| Formula | Space group | Case | Functional | Result |
|---|---|---|---|---|
| monoclinic Ca<sub>3</sub>Mo<sub>2</sub>S<sub>7</sub> | #9 | - | ML-r2SCAN+U | distance to the next valence band of its spin 0.008 eV |
| orthorhombic ScPd<sub>8</sub>Al<sub>2</sub> | #71 | - | ML-DFT-r2SCAN | Poisson ratio 0.345 |
| CoSO3 | Pnma | neutral Co vacancy, Co-rich | ML-DFT-r2SCAN | unrelaxed formation energy 3.39 eV |
| orthorhombic LaYIr<sub>2</sub>Ga<sub>4</sub> | #38 | - | ML-DFT-r2SCAN | permittivity at 633 nm (ε2) 18.6 |
| tetragonal Rb<sub>5</sub>AgBr<sub>4</sub> | #139 | - | ML-r2SCAN+rVV10 shifted to the HSE06 gap | efficiency of an ideal solar cell 0.5 μm thick by direct absorption 16.6 % |
| tetragonal K<sub>3</sub>PdH<sub>7</sub> | #136 | - | ML-DFT-r2SCAN | electron mass (in the ab plane) 0.88 m_e |
| tetragonal HfFeAg<sub>6</sub>Sb<sub>2</sub>N<sub>2</sub> | #82 | - | ML-DFT-r2SCAN | reflectance (450 nm) 47.5 % |
| orthorhombic NdLaO<sub>3</sub> | #62 | - | ML-DFT-r2SCAN | elastic constant (C33) 190 GPa |